Estimates from a network trained on simulations for materials that may not exist (not first-principles results).

According to ML-r²SCAN+rVV10 with HSE06 band edges, P63/mmc Zr(0001) on I-42d AgAlTe2(110), fit 2 (remark: this method failed a lab check) has an n-type Schottky barrier of 0.70 eV.

At the ML-r2SCAN level, orthorhombic Sn$_3$Al$_2$Ir$_3$Ru$_3$Ta$_5$Li$_2$ (Imm2) shows an estimated bandgap energy of 0.82 eV.

At the ML-HSE06 level, monoclinic VBiBa$_2$O$_6$ (P2$_1$/c) shows an estimated bandgap energy of 2.70 eV.

At the ML-DD-RSH-CAM level, $\mathrm{H_{i}}$ in alpha-dibismuth trimolybdenum dodecaoxide (remark: further charges may be stable) shows a trap level E$_t$ − E$_v$ (0/+1) of 3.16 eV.